According to ML-r2SCAN, Ba3Gd3In2Ag4Pd3 (space group Amm2) has a mean interband ε2 from 800 to 2500 nm of 35.0.